Estimates, from a fitted model

# ML-estimated enthalpy of formation ΔH_f [eV/atom]
PaI5 -1.01
AcLiF4 -4.08
PaI4 -1.15
AmBr3 -2.00
NpTe3 -0.88
NpI4 -1.12
ThSi6 -0.20
Ni3U -0.29